Machine-learning estimates, not calculations

## NbSi2(0001)–Ce(001) interface
ML-predicted r2SCAN+rVV10 results
remark: this method has passed no lab check, and failed one on pairs that react
W_sep: 2.96 J m-2

## Fm-3m Rh(111)/Im-3m Ta(100) junction
ML-predicted r2SCAN+rVV10 results
W_sep: 5.63 J m-2